compound & symmetry & method & bulk modulus [GPa] \\
\hline
Ir7Ta3 intermetallic & No. 12 & ML-r2SCAN meta-GGA & 333 \\
Zr2Al15NiRu18 intermetallic & No. 229 & ML-r2SCAN meta-GGA & 220 \\